ML-r²SCAN predicts that AlGe2SrZn (space group I-4m2) has a cohesive energy of 3.3 eV/atom. ML-r²SCAN predicts that B18VZr8 (space group P6/mmm) has a cohesive energy of 7.0 eV/atom. ML-r²SCAN+rVV10 predicts that NiPtSc (space group P2_1/m) has a cohesive energy of 5.9 eV/atom. ML-r²SCAN predicts that BaCuSn3 (space group I4mm) has a cohesive energy of 3.6 eV/atom. ML-r²SCAN predicts that N2TiZr3 (space group C2/m) has a cohesive energy of 6.6 eV/atom. ML-r²SCAN predicts that La8Cu5O10 (space group Cm) has a cohesive energy of 6.1 eV/atom. ML-r²SCAN predicts that Ca2Mn2Ge2C (space group C2/m) has a cohesive energy of 4.1 eV/atom. ML-r²SCAN gives AsCo3Mg2 (space group P6_3/mmc) a cohesive energy of 3.6 eV/atom. ML-r²SCAN predicts that Cu8Ni7O16Ru (space group P1) has a cohesive energy of 4.5 eV/atom. ML-r²SCAN gives CMg2Sr6 (space group Ibam) a cohesive energy of 2.3 eV/atom. ML-r²SCAN gives CuNiP4 (space group Pna2_1) a cohesive energy of 3.9 eV/atom. ML-r²SCAN predicts that La2MgZn (space group Fm-3m) has a cohesive energy of 2.9 eV/atom. ML-r²SCAN gives Ca2Ge3Pt (space group Fmmm) a cohesive energy of 4.4 eV/atom. ML-r²SCAN+rVV10 predicts that Ba2InO5Te (space group Cmc2_1) has a cohesive energy of 4.8 eV/atom. ML-r²SCAN+rVV10 gives Ba2Bi2S3Te2 (space group P-3m1) a cohesive energy of 3.9 eV/atom. ML-r²SCAN+rVV10 gives BaLaSb3 (space group Pbcm) a cohesive energy of 4.1 eV/atom. ML-r²SCAN gives Co31Mn32 (space group Im-3m) a cohesive energy of 4.1 eV/atom. ML-r²SCAN+rVV10 predicts that Ge8Ni3Pt3Rh2 (space group R-3m) has a cohesive energy of 5.2 eV/atom. ML-r²SCAN predicts that HfNbO6Sc (space group Immm) has a cohesive energy of 7.2 eV/atom. ML-r²SCAN predicts that Fe3NiSi4 (space group R3) has a cohesive energy of 5.0 eV/atom. ML-r²SCAN+rVV10 predicts that BSe4Ta2Te2 (space group P3m1) has a cohesive energy of 4.9 eV/atom. ML-r²SCAN+rVV10 predicts that Na4TeO5 (space group I4/m) has a cohesive energy of 3.8 eV/atom. ML-r²SCAN predicts that CrHgO6S (space group C2) has a cohesive energy of 4.1 eV/atom. ML-r²SCAN gives Au27InPd7Ta (space group R3m) a cohesive energy of 3.7 eV/atom.